Provenance: each value below was estimated by a machine-learned model emulating the named method, and none was calculated or measured. Some random noise has been added.

With the ML-HSE06 functional, the binding energy of the added interstitial for the defect in silicon made by adding Na at an interstitial site to the In4V cluster (remark: all defects neutral) works out to 0.8 eV.
With exchange and correlation described by ML-r2SCAN, the relaxed separation energy per unit area for Sn(100) deposited over 11.4 atoms/nm² of N on CeO2(111) (fluorite structure) (remark: not checked against measurements) is 0.0 J/m².
The table lists the ML-HSE06 pairing energy (isolated neutral defects minus neutral pair, positive if bound) for an extra S atom between lattice sites and one Au atom in an interstitial position side by side in SnO as 0.4 eV.
In this work, the minimum segregation energy (interface minus semiconductor interior, at the most favourable site) for Sn substituting for Si located at the Si(001)/amorphous Al0.6Ti0.4O1.7 boundary (remark: an idealized interface; a learned potential made the glass) at the ML-r2SCAN level is -0.6 eV.
Method: ML-r2SCAN; property: relaxed adhesion energy (work per area to split the interface, minimized over which surface keeps the impurity); structure: the Au(001)/ScB2(10-11) (aluminium diboride structure) interface with Cl at a dose of 5.7e14 cm^-2 (remark: not checked against measurements); value: about 0.44 J/m2.
ML-r2SCAN puts the work of separation (relaxed separated slabs minus the joined interface, per unit area, with the impurity on its preferred side) for Cr(110)/CaF2(111) (fluorite structure) with Si at 7.9 atoms per nm² between film and substrate (remark: not checked against measurements) at about 0.41 J/m2.
The ML-r2SCAN value of the interfacial work of separation for the interface between Ca(111) and B-ended CuAl2-type W2B(001) containing S at a dose of 5.7e14 cm^-2 (remark: not checked against measurements) is 2.4 J/m2.
The ML-HSE06 functional places the binding energy (drop in energy from two distant neutral defects to one neutral pair) for a single Si atom replacing Cu and the C_i defect in adjacent positions in the cuprite Cu2O lattice at 1.77 eV.
Entry for the V(110)-on-LiTaO3(10-10) (lithium niobate structure) interface carrying 3/4 ML of B (remark: not checked against measurements): ML-r2SCAN relaxed work of separation = 0.9 J/m².
In ML-HSE06, the neutral binding energy (referenced to the two isolated neutral defects, positive if pairing is favoured) associated with the nearest-neighbour pair of Sb occupying one O site and the Cl_i defect in La2O3 (P-3m1) is 0.4 eV.
Result for substitutional Ge on the La site directly beside substitutional Y on the La site in La2O3 (P-3m1), ML-HSE06 level, defect-pair binding energy (all species neutral, positive for attraction): 0.7 eV.
When the Zn interstitial added to a vacancy whose nearest neighbours include two C in germanium (remark: all defects neutral) is treated with ML-HSE06, the interstitial-to-cluster binding energy is about 5.0 eV.
Turning to a complex of Nb at a site normally held by Si and substitutional Li on the Ge site at nearest-neighbour separation in SiGe, ordered as zinc blende (the real alloy is random), the ML-HSE06 binding energy (separated minus paired, all defects neutral) amounts to 3.44 eV.
For the first-neighbour pair formed by an extra Zr atom between lattice sites and one Mn atom in an interstitial position in Al2O3 (R-3c), the pairing energy (isolated neutral defects minus neutral pair, positive if bound) expected from ML-HSE06 is about 0.3 eV.
[ML-HSE06] The sequential binding energy (energy with which the preformed neutral cluster holds one further neutral interstitial) for interstitial H trapped by the vacancy-dopant cluster In2V in Si (Fd-3m) is 2.1 eV.
For the stepwise interstitial binding energy for the defect in silicon made by adding Mo at an interstitial site to a single Zn4V defect (remark: all defects neutral), the ML-HSE06 value is about 2.54 eV.
